These calculated values have been blurred a little, so none is exact.

The entry for PtSi (011)/tetragonal GeO2 (100) (remark: this method failed a lab check: work of separation) records the approximate r2SCAN+rVV10 separation work as 1.1 J/m².
We report the approximate r2SCAN+rVV10 separation work for CuBS2 (110)/rhombohedral InSe (0001) as 0.31 J/m².
Within the approximate r2SCAN+rVV10 approximation, the separation work for RbF (100)/Al5C3N (0001) takes the value about 0.49 J/m².
If approximate r2SCAN+rVV10 is used for Pd (111) on top of PbF2 (110) (remark: this method failed a lab check: a work of adhesion's change between two substrates), the resulting ideal work of separation (W_sep) is about 0.6 J/m².
